# Properties predicted by machine learning for real and hypothetical materials

formula & symmetry & functional & reflectivity (650 nm) [%] \\
\hline
LuAu$_3$Al$_7$ intermetallic & R$\bar{3}$c & ML-r²SCAN & 58.4 \\
IrNi$_3$ intermetallic & I4/mmm & ML-r²SCAN & 72.6 \\
strontium gold titanium silicide (Sr$_2$Au$_4$Ti$_3$Si) & P$\bar{4}$m2 & ML-r²SCAN & 52.8 \\
Ta$_2$IrIn$_2$ intermetallic & P4/mbm & ML-r²SCAN & 50.9 \\